Machine-learning estimates, not calculations

ML-predicted r2SCAN+rVV10 predicts that a ruthenium(10-10)/cesium chloride (100) junction (remark: this method failed a lab check: work of separation) has a work of separation of 0.9 J/m².

ML-predicted r2SCAN+rVV10 predicts that a MgAu(111)/zirconium dodecaboride (111) junction has a work of separation of 2.6 J/m².

ML-predicted r2SCAN+rVV10 predicts that a Co2MnSn(100)/SnF3(100) junction (remark: this method failed a lab check: work of separation) has a work of separation of 1.3 J/m².

ML-predicted r2SCAN+rVV10 predicts that the hafnium(0001)/strontium orthotitanate (001) interface (remark: this method failed a lab check: a work of adhesion's change between two substrates) has a work of separation of 1.7 J/m².

ML-predicted r2SCAN+rVV10 gives Fd-3m NdMg2(111) on P63/mmc Tm(0001) a work of separation of 2.2 J/m².

ML-predicted r2SCAN+rVV10 gives a tungsten carbide (10-10)/lanthanum oxybromide (001) junction (remark: this method failed a lab check: work of separation) a work of separation of 0.2 J/m².

ML-predicted r2SCAN+rVV10 gives Pnnm Ti2Se(010) on Fm-3m TiN(100) a work of separation of 1.9 J/m².

ML-predicted r2SCAN+rVV10 gives a silver(100)/Y3Ge5(011) junction a work of separation of 1.7 J/m².

ML-predicted r2SCAN+rVV10 gives a ditantalum nitride (10-10)/YIr2(110) junction a work of separation of 4.3 J/m².

ML-predicted r2SCAN+rVV10 gives an aluminum(110)/zirconium digermanide (010) junction a work of separation of 2.4 J/m².

ML-predicted r2SCAN+rVV10 gives a Ti2AlC(0001)/molybdenum monoboride (001) junction a work of separation of 5.3 J/m².

ML-predicted r2SCAN+rVV10 predicts that a barium fluoride (111)/barium magnesium niobate (0001) junction has a work of separation of 0.8 J/m².

ML-predicted r2SCAN+rVV10 gives a praseodymium dihydride (110)/tantalum disilicide (10-10) junction a work of separation of 2.4 J/m².

ML-predicted r2SCAN+rVV10 gives a tantalum dioxide (100)/Hf3Al3C5(0001) junction a work of separation of 2.6 J/m².

ML-predicted r2SCAN+rVV10 gives Pm-3n W(110) on Fm-3m Rb2PbCl6(110) (remark: this method failed a lab check: work of separation) a work of separation of 2 J/m².

ML-predicted r2SCAN+rVV10 gives Cmc21 BaZnF4(010) on P42/mnm MnO2(100) a work of separation of 0.9 J/m².

ML-predicted r2SCAN+rVV10 predicts that a platinum ditelluride (0001)/PtIn2(111) junction has a work of separation of 0.7 J/m².

ML-predicted r2SCAN+rVV10 predicts that a Ba2ZnSb2(010)/magnesium ditelluride (100) junction has a work of separation of 0.5 J/m².

ML-predicted r2SCAN+rVV10 predicts that R-3 MgTiO3(01-12) on Fm-3m Na2O(110) has a work of separation of 1.2 J/m².

ML-predicted r2SCAN+rVV10 gives a sodium yttrium sulfide (10-14)/hafnium oxide (010) [Pbca] junction a work of separation of 1 J/m².

ML-predicted r2SCAN+rVV10 predicts that P6/mmm ScB2(10-11) on Pa-3 MgSe2(100) (remark: this method failed a lab check: work of separation) has a work of separation of 2.1 J/m².

ML-predicted r2SCAN+rVV10 predicts that a lithium oxide (111)/potassium iodide (100) junction has a work of separation of 0.2 J/m².

ML-predicted r2SCAN+rVV10 gives the iridium(111)/WSi-terminated pentatungsten trisilicide (110) interface (remark: this method has passed no lab check, and failed one on pairs that react) a work of separation of 5.1 J/m².

ML-predicted r2SCAN+rVV10 predicts that a Pt3Ge2(100)/Bi4O7(010) junction (remark: this method failed a lab check: work of separation) has a work of separation of 1.1 J/m².

ML-predicted r2SCAN+rVV10 gives a Ge2As2Te5(0001)/lithium iodide (111) junction a work of separation of 0.3 J/m².

ML-predicted r2SCAN+rVV10 predicts that a niobium disilicide (10-11)/tin selenide (100) [Pnma] junction (remark: this method failed a lab check: work of separation) has a work of separation of 1.2 J/m².

ML-predicted r2SCAN+rVV10 predicts that a molybdenum monocarbide (10-10)/tin(IV) fluoride (001) junction (remark: this method failed a lab check: work of separation) has a work of separation of 0.4 J/m².

ML-predicted r2SCAN+rVV10 predicts that a LiGa(111)/nickel phosphorus trisulfide (001) junction (remark: this method failed a lab check: work of separation) has a work of separation of 0.7 J/m².

ML-predicted r2SCAN+rVV10 gives a cuprous chromite (11-20)/molybdenum diselenide (0001) junction a work of separation of 0.6 J/m².

ML-predicted r2SCAN+rVV10 gives Sr(111) on Ga-ended Ti2GaC(0001) (211 MAX structure) (remark: this method has passed no lab check, and failed one on pairs that react) a work of separation of 1.8 J/m².

ML-predicted r2SCAN+rVV10 predicts that a gold(100)/LaPb3(100) junction has a work of separation of 2.3 J/m².

ML-predicted r2SCAN+rVV10 predicts that a PdCoO2(01-12)/indium antimonide (110) junction (remark: this method failed a lab check: work of separation) has a work of separation of 1 J/m².